Estimated by a model fitted to DFT

cubic ErMg (100)/rhombohedral GeSb2Te4 (0001) junction by ML-estimated r2SCAN+rVV10 (remark: this method failed a lab check: work of separation) -> work of separation 2.5 J/m²
hexagonal TaB2 (10-12)/orthorhombic CuSe2 (101) junction by ML-estimated r2SCAN+rVV10 -> work of separation 2.9 J/m²